Approximate values: calculated results with some random noise added.

Next is interstitial oxygen at the interface of germanium grown on (110)-oriented silicon (0.8×10¹⁴ per cm²), where approximate r²SCAN puts the band offset shift (Ge − Si) at 0.0 eV.
For reference, the approximate r²SCAN change in the band offsets of InAs relative to GaSb for N in place of Sb at the interface of InAs on GaSb(001) (0.66×10¹⁴ per cm²) is 0.05 eV.
For substitutional Pb on the Ge site at the GaAs/Ge(001) interface (1.55×10¹⁴ per cm²), the approximate r²SCAN band offset shift (GaAs − Ge) is 0.06 eV.
For reference, the approximate r²SCAN band offset shift (GaAs − Ge) for substitutional Sn on the Ge site at the GaAs/Ge(110) interface (0.73×10¹⁴ per cm²) is 0.00 eV.
We consider B in place of Al or Ga at the interface of Al0.25Ga0.75N on GaN(0001) (0.71×10¹⁴ per cm²), for which the approximate r²SCAN change in the band offsets of Al0.25Ga0.75N relative to GaN is about 0.0 eV.
The approximate r²SCAN value of the band offset shift (GaP − Si) for O as an interstitial at the interface of GaP on Si(001) (1.69×10¹⁴ per cm²) is 0.0 eV.
For Sc substituting for Ga or In at the In0.25Ga0.75N/GaN(0001) interface (2.85×10¹⁴ per cm²) (remark: a nearly equal site gives another shift), the change in the band offsets of In0.25Ga0.75N relative to GaN expected from approximate r²SCAN is 0.14 eV.
Estimated band offset shift (Ge − Si) for Ge on (001) Si with Sn substitution for either Ge or Si at the interface (1.69×10¹⁴ per cm²) (approximate HSE): about -0.02 eV.
In the approximate r²SCAN description of substitutional S on the Ge site at the GaAs/Ge(001) interface (1.55×10¹⁴ per cm²), the band offset shift (GaAs − Ge) is 0.43 eV.
Note on Sc substituting for Al or In at the In0.5Al0.5As/InP(001) interface (1.43×10¹⁴ per cm²): change in the band offsets of In0.5Al0.5As relative to InP with approximate HSE is about 0.01 eV.
The change in the band offsets of In0.5Al0.5As relative to In0.5Ga0.5As that approximate r²SCAN assigns to Sc in place of Al, Ga or In at the interface of In0.5Al0.5As on In0.5Ga0.5As(001) (1.44×10¹⁴ per cm²) is about 0.0 eV.
We report the approximate HSE change in the band-edge discontinuities (silicon minus Si0.75Ge0.25) for C substituting for Ge or Si at the Si/Si0.75Ge0.25(001) interface (1.66×10¹⁴ per cm²) (remark: the alloy is an ordered stand-in) as about 0.01 eV.
Method: approximate HSE; property: change in the band offsets of Al0.25Ga0.75As relative to GaAs; structure: Sb in place of As at the interface of Al0.25Ga0.75As on GaAs(001) (1.56×10¹⁴ per cm²); value: -0.01 eV.
With approximate r²SCAN, the change in the band offsets of In0.5Ga0.5P relative to GaAs for Fe substituting for Ga or In at the In0.5Ga0.5P/GaAs(001) interface (1.56×10¹⁴ per cm²) is about 0.05 eV.
The value we adopt for the approximate HSE change in the band offsets of Al0.25Ga0.75As relative to GaAs of Bi in place of As at the interface of Al0.25Ga0.75As on GaAs(001) (1.56×10¹⁴ per cm²) is about 0.0 eV.
Density functional theory with approximate r²SCAN puts the band offset shift (GaAs − Ge) for substitutional Sn on the Ge site at the GaAs/Ge(110) interface (1.46×10¹⁴ per cm²) at 0.00 eV.
Applied to substitutional Ge on the Si site at the GaP/Si(001) interface (1.69×10¹⁴ per cm²), approximate r²SCAN gives the band offset shift (GaP − Si) as -0.01 eV.
Approximate r²SCAN change in the band-edge discontinuities (silicon minus Si0.75Ge0.25) for Pb substituting for Ge or Si at the Si/Si0.75Ge0.25(001) interface (0.83×10¹⁴ per cm²) (remark: the alloy is an ordered stand-in): about 0.0 eV.
